Estimates, from a fitted model

For each compound: ML-estimated energy gap [electron-volts]; ML-estimated coefficient of thermal conductivity [W/(m K)]; ML-estimated heat of formation [eV atom⁻¹]; ML-estimated static dielectric constant; ML-estimated Debye temperature [K]
AlCd2AgS4 | 2.56, 1.16, -0.8, 8.3, 237
Zn0.2Pt0.8Al2Se4 | 1.98, 2.18, -0.9, 9.7, 244
BaTa2TeO8 | 3.86, 1.52, -2.7, 50, 326
KErCd0.75Zn0.25Se3 | 2.46, 1.07, -1.5, 11.4, 190
NaBSe2 | 2.78, 2.26, -0.63, 8.7, 185
Sr2MnRh2S6O | 1.13, 1.52, -1.3, 13.7, 264
Lu0.5Y1.5S3 | 2.39, 1.96, -2.4, 15.2, 297
CsFeO2 | 3.10, 3.13, -1.8, 12.7, 283
Sr3Co3Se4I8O28 | 2.95, 1.19, -1.1, 8.8, 250
Ge2As2Te2S3 | 1.31, 0.95, -0.22, 41.3, 209
YRhSeO2 | 1.18, 4.74, -2.1, 16.0, 317
K3Yb0.99Y0.01P2O8 | 3.94, 2.82, -2.9, 9.0, 392
Sr0.2Ba0.8O | 4.11, 1.41, -2.9, 43.2, 299
PbSb0.8As0.2O2I | 2.51, 0.61, -1.2, 29.4, 171
Sr3Sn(BiSe4)2 | 0.82, 0.457, -1.1, 41.7, 197
Na6Zn9As4Se18 | 2.20, 0.85, -0.73, 11.9, 205
BiSBr0.66Cl0.34 [Pnma] | 1.87, 0.77, -0.63, 43.9, 154
Sc0.75Fe0.25I3O9 | 2.74, 1.68, -0.9, 12.1, 276
Pb0.98Hg0.02Te | 0.30, 1.90, -0.36, 387, 167
KBrAs2Se6 | 1.81, 0.74, -0.37, 13.8, 160
Al2SeTe | 2.10, 7.6, -0.72, 9.2, 218
La2Hf0.34Zr1.66O7 | 4.87, 1.66, -3.9, 27.6, 492
Sr4B2O7 | 5.81, 2.42, -3.2, 9.9, 328
Na4.95Ag0.05InS4 | 3.08, 1.77, -1.2, 8.9, 276